| compound | space group | case | method | remark | result |
|---|---|---|---|---|---|
| crystalline MoRu/a-HfO2 interface, with 4.5 interfacial O atoms per nm² | - | - | ML-DFT-r2SCAN | a learned potential made the glass; this method failed a lab check | EWF 4.62 eV |
| F6NiO2V2 | P1, No. 1 | - | ML-r2SCAN+U and HSE06 | - | static relative permittivity 7.3 |
| calcium tin oxide Ca3Sn2O7 | I4/mmm, No. 139 | carriers: electrons | ML-HSE06 with spin-orbit coupling where it matters, over all directions | - | m_e* 0.37 mₑ |
| Os on H-terminated diamond(111) | - | - | ML-DFT-r2SCAN | - | interface energy E_int 2.56 J/m^2 |
| Sr2SnS4 | Pnma | Sn vacancy | ML-DFT-HSE06 | further charges may be stable | charge-state transition level (0/-) referenced to the VBM 2.53 eV |
| Ca3Ge4Li | Im-3m, No. 229 | - | ML-r2SCAN+rVV10 | - | bulk elastic modulus 49.5 GPa |
| Ba2CaWO6 | I4/m | Pm on Ca's site | ML-r2SCAN with HSE06 band edges | further charges may be stable; 4f levels left out | charge-state transition level (+/0) referenced to the VBM 4.02 eV |
| film of Ir2P(100) on SrPo(100) | - | - | ML-r2SCAN+rVV10 | this method failed a lab check | interface separation energy 1.73 J/m^2 |
| Ge2OsB2 | Pnnm | (010) surface | ML-BEEF-vdW, on RPBE's structures | - | BEEF-vdW adsorption energy of HCOO -1.27 eV |
| lithium germanide LiGe | Cmcm, No. 63 | Ge vacancy migration, path: the easiest | ML-r2SCAN on a learned potential's paths | - | activation barrier for hopping 0.37 eV |
| lanthanum platinum silicide LaPtSi | I4_1md, No. 109 | - | ML-PBEsol+SOC | - | intrinsic resistivity at 300 K 118 uOhm cm |
| potassium hexaiodotellurate | P2_1/c, No. 14 | H interstitial (H_i) | ML-DD-RSH-CAM | further charges may be stable | charge-state transition level (+/0) referenced to the VBM 1.54 eV |
| MgLa2O4 | C2/c | - | ML-DFT-r2SCAN | - | ε_inf 4.23 |
| 76.9SrO–20.5HfO2–2.6Al2O3 glass (mol%) | - | - | ML-r2SCAN with HSE06's shift | a learned potential made the glass; this method failed a lab check | predicted optical band gap (Tauc) 4.49 eV |
| VH2(111) on an As2Te3(001) substrate | - | - | ML-r2SCAN+rVV10 with HSE06 band edges | this method failed a lab check | n-type Schottky barrier 0.17 eV |
| double-layer CaFeF4 | - | - | ML-r2SCAN+rVV10 | this method failed a lab check | separation work 0.351 J/m^2 |
| technetium rhenium oxide TcRe2O6 | Pbcn, No. 60 | - | ML-DFT-r2SCAN | - | modulus of rigidity (G) 132 GPa |
| lithium thallium chloride Li4Tl3Cl8 | C2/m, No. 12 | - | ML-r2SCAN+rVV10 | - | predicted VBM–CBM gap 0.04 eV |
| Ga14GeN16Zn | P-4m2, No. 115 | - | ML-HSEsol | - | predicted VBM–CBM gap 2.85 eV |
| rubidium lanthanum zinc telluride RbLaZnTe3 | C2/m, No. 12 | T = 300 K | ML-DFT-r2SCAN | - | isotopically pure κ_ph 0.71 W/m·K |
| Y-Ag-Au compound Y3Ag2Au | P4/mmm, No. 123 | neutral Y vacancy (VY), under yttrium-rich conditions | ML-DFT-r2SCAN | - | formation enthalpy 2.03 eV |
| barium gallium chromium oxide Ba4Ga6CrO16 | I-4m2, No. 119 | - | ML-DFT-r2SCAN | - | valence-band hole effective mass 5.2 mₑ |
| NS2Sc6 | P2_1/c, No. 14 | (11-1) surface plane | ML-DFT-r2SCAN | - | surface energy 1.22 J/m^2 |
| amorphous Ge21Ga18Se56S5 | - | - | ML-r2SCAN+rVV10 | a learned potential made the glass | energy of formation from the elements -0.38 eV atom⁻¹ |